Q: What does ML-r²SCAN give for LaMgO2Si2 (space group P-3m1)?
A: The imaginary part of the interband dielectric function at 1.5 eV is 7.5.

Task: estimate the ML-r²SCAN result for FeMn$_3$B$_2$ (space group P6/mmm).
Answer: total magnetic moment per atom 1.490 Bohr magnetons per atom

Q: What does ML-r²SCAN give for AgMg2AlTe4 (space group I-42m)?
A: The total magnetic moment per atom is 0.000 Bohr magnetons per atom.

Task: estimate the ML-r²SCAN result for Cs$_2$NaAlF$_6$ (space group R-3m) (at 300 K).
Answer: cutoff frequency for 50% of the phonon heat transport 35.9 cm-1

Q: What does ML-PBEsol give for CaNi$_4$Ga (space group I4mm)?
A: The DOS(E$_F$) is 0.84 per eV per atom.

Q: What does ML-r²SCAN give for La2CuGa4Mn3 (space group R-3m)?
A: The imaginary part of the dielectric constant at a wavelength of 633 nm is 19.8.

Q: What does ML-r2SCAN+rVV10 give for amorphous Si90Zr10 oxynitride with 29% N (remark: a learned potential made the glass)?
A: The cation coordination number (mean) is 4.13.

Task: estimate the ML-r²SCAN result for TmCd (space group Pm-3m).
Answer: F$_{vib}$(298 K) -72 meV per atom

Task: estimate the ML-PBEsol+U result for Ba$_5$Ti$_5$O$_{13}$ (space group P-1).
Answer: ν of the strongest IR band 373 cm-1

Task: estimate the ML-r2SCAN+rVV10 and r2SCAN result for AlOCl (space group R-3m).
Answer: mean LO phonon frequency ω$_{LO}$ 76.3 meV

Task: estimate the ML-r²SCAN result for Sc$_2$Au (space group I4/mmm).
Answer: reflectance at a wavelength of 450 nm 45.0 %

Task: estimate the ML-r2SCAN+U result for Ba$_6$Ga$_3$Cu$_{18}$Mo$_3$O$_{38}$ (space group P4/mbm).
Answer: predicted bandgap volume deformation potential α$_V$ -0.42 eV